According to ML-r2SCAN+rVV10, N24H40O2 (P-1) has a hole effective mass mp* of 12.5 m₀.
According to ML-DFT (r2SCAN), BaZnGeSe4 (No. 40) has a hole effective mass mp* of 0.99 m₀.
According to ML-r2SCAN+rVV10, NaB5N5(PF6) (No. 1) has a hole effective mass mp* of 1.79 m₀.
At the ML-DFT (r2SCAN) level, Sr3Zr2Ta10S20 (P3m1) shows a hole effective mass mp* of 1.07 m₀.
At the ML-DFT (r2SCAN) level, Sr4YSbMo4O20 (No. 4) shows a hole effective mass mp* of 15.7 m₀.
At the ML-r2SCAN+rVV10 level, C19H16F4O (No. 2) shows a hole effective mass mp* of 12.0 m₀.
At the ML-r2SCAN+rVV10 level, Cs3GeS3 (C2/m) shows a hole effective mass mp* of 1.56 m₀.
According to ML-r2SCAN, averaged at 300 K, over all directions, Lu3NbO7 (No. 2) has an avg. mh* of 2.82 m₀.
At the ML-r2SCAN+U+rVV10 level, CoFeCl6 (C2/m) shows a hole effective mass mp* of 2.61 m₀.
At the ML-DFT (r2SCAN) level, RbGaGeO4 (No. 82) shows a hole effective mass mp* of 6.7 m₀.
At the ML-DFT (r2SCAN) level, Pu3Tl2SiNiO14 (No. 12) shows a hole effective mass mp* of 4.5 m₀.
According to ML-DFT (r2SCAN), NaCaGdGeO5 (No. 46) has a hole effective mass mp* of 1.64 m₀.
At the ML-r2SCAN+rVV10 level, Mg2Zn3SeS4 (Cm) shows a hole effective mass mp* of 1.09 m₀.
According to ML-DFT (r2SCAN), NaLi2Al3O6 (No. 12) has a hole effective mass mp* of 2.58 m₀.
According to ML-r2SCAN+rVV10, Cs2LaSbSe4 (No. 10) has a hole effective mass mp* of 0.82 m₀.
According to ML-r2SCAN+rVV10, Sn3SeI3Br (No. 11) has a hole effective mass mp* of 0.89 m₀.
At the ML-DFT (r2SCAN) level, NaCaNbO4 (No. 63) shows a hole effective mass mp* of 2.77 m₀.
According to ML-r2SCAN+rVV10, RbSiH (No. 217) has a hole effective mass mp* of 1.67 m₀.
At the ML-r2SCAN+U+rVV10 level, Mg2SiO3(OH)2·H2O (Pca21) shows a hole effective mass mp* of 9.4 m₀.
At the ML-r2SCAN+rVV10 level, C15H6CuN7S (No. 31) shows a hole effective mass mp* of 3.01 m₀.
At the ML-DFT (r2SCAN) level, Cs9Rb6Sn5O20 (Pbam) shows a hole effective mass mp* of 10.8 m₀.
According to ML-r2SCAN+rVV10, InPI6 (No. 2) has a hole effective mass mp* of 1.76 m₀.
At the ML-DFT (r2SCAN) level, P2O5 (phosphorus(V) oxide) (No. 92) shows a hole effective mass mp* of 3.7 m₀.
According to ML-r2SCAN+rVV10, Cs5KLu2ScCl15 (No. 225) has a hole effective mass mp* of 4.0 m₀.